Note: every value here is a machine-learned estimate of the named method's result; none was calculated or measured. Some random noise has been added.

Result for F on Si's site next to Li on Si's site in zinc-blende SiGe (F-43m, an ordered alloy), surrogate DFT-HSE06 level, binding energy (positive if they attract) (between neutral defects): about 1.4 eV.
Surrogate DFT-HSE06 pairing energy (positive means attraction) for neutral pair from neutral constituents for the beryllium–copper complex (Be_Si–Cu_Si) in diamond cubic silicon (Fd3̄m): about 1.03 eV.
The surrogate DFT-HSE06 value of the binding energy Eb for neutral defects (> 0 is attractive) for Mn on Ge's site next to interstitial Cr in diamond-cubic Ge (Fd-3m) is 2.36 eV.
Applied to the Mg_Ge–Ta_Ge pair in zinc-blende SiGe (modeled as an ordered alloy), surrogate DFT-HSE06 gives the Eb (neutral defects, positive = bound) as about 1.5 eV.
The short answer is that the surrogate DFT-HSE06 binding energy (positive if they attract) (between neutral defects) for N on a lattice site paired with Mg on a lattice site in diamond cubic Si (#227) is 2.7 eV.
Checked the surrogate DFT-HSE06 binding energy (positive if they attract) (between neutral defects) for a complex of a germanium vacancy defect and an interstitial scandium atom in zinc blende SiGe (F-43m, ordered alloy phase) and got about 2.24 eV.
The surrogate DFT-HSE06 result for the sequential binding energy (energy with which the preformed neutral cluster holds one further neutral interstitial) of the defect in diamond-cubic Ge (Fd-3m) made by adding the S interstitial to the MgV cluster is 3.2 eV.
Using surrogate DFT-HSE06, we find that the neutral-interstitial binding energy for an extra N atom between lattice sites held at a vacancy decorated with one Se on adjacent substitutional sites in diamond cubic Si (Fd-3m) is about 4.2 eV.
Next is the (Zr_{i} + Cu_{i}) complex in zinc blende Si0.5Ge0.5 (an ordered alloy), where surrogate DFT-HSE06 puts the E_bind (neutral pair from neutral constituents, positive = bound) at 0.6 eV.
